Estimates from a network trained on simulations for known or invented materials.

| Formula | Space group | Case | Method | κL at 100 nm grain size [W/m-K] |
|---|---|---|---|---|
| U2ZrO5 | #62 | T = 300 K | ML-r²SCAN | 3.1 |
| Sr6Te3Se2S | #55 | T = 300 K | ML-r2SCAN+rVV10 | 3.0 |
| Sc2HfS5 | Pnma | at 300 K | ML-r²SCAN | 2.0 |
| CoCa2F6 | #139 | T = 300 K | ML-r²SCAN | 3.4 |
| ZnSc(AsO4)2 | #11 | T = 300 K | ML-r2SCAN+U | 2.3 |
| GaAl2P3 | #9 | T = 300 K | ML-r²SCAN | 12 |
| LiScAlOsS2O4 | P42mc | at 300 K | ML-r²SCAN | 6 |
| NdAl3O6 | #15 | T = 300 K | ML-r²SCAN | 4.0 |
| Al4Zn3Te6S2O | #9 | T = 300 K | ML-r²SCAN | 2.1 |
| Ag2NaAlF6 | #166 | T = 300 K | ML-r²SCAN | 1.1 |
| Ca2Fe3O3S2 | #55 | T = 300 K | ML-r²SCAN | 1.8 |
| huntite-type lanthanum iron borate | - | T = 300 K | ML-r2SCAN+U | 3.3 |
| SrTi4O9 | #150 | T = 300 K | ML-r²SCAN | 1.7 |
| lithium indium oxide (LiInO2) | #62 | T = 300 K | ML-r²SCAN | 5 |
| Ba4Sr9Ca3O16 | #63 | T = 300 K | ML-r²SCAN | 1.8 |
| YMnFeO5 | #2 | T = 300 K | ML-r2SCAN+U | 4.2 |
| RbScSeO | #160 | T = 300 K | ML-r2SCAN+rVV10 | 3.3 |
| BaMn3(As2O7)2 | #14 | T = 300 K | ML-r2SCAN+U | 1.5 |
| AlInF6 | #148 | T = 300 K | ML-r²SCAN | 5 |
| BeSbAsO6 | #149 | T = 300 K | ML-r²SCAN | 14 |
| huntite-type erbium aluminum borate | - | T = 300 K | ML-r²SCAN | 7 |
| Gd3SnAlS7 | #173 | T = 300 K | ML-r²SCAN | 0.7 |
| LaPdSb | #216 | T = 300 K | ML-r2SCAN+rVV10 | 2.0 |
| Ag2InFeTe4 | #82 | T = 300 K | ML-r2SCAN+rVV10 | 0.8 |